Machine-learning estimates for known or invented materials.

| Crystal | Space group | Method | Result |
|---|---|---|---|
| Ta14O16(TeO2)(TeO4)4 | C2 | ML-r2SCAN | hole density of states mass 4 m_e |
| CsNa2SbBr6 | R3 | ML-r2SCAN+rVV10 | electron mass (along c) 2.5 m_e |